Learned estimates of DFT results (not simulated directly).

ML-r²SCAN+rVV10 run on K2Sr3Br8 [#12] finished: hole mass = 7.2 m_e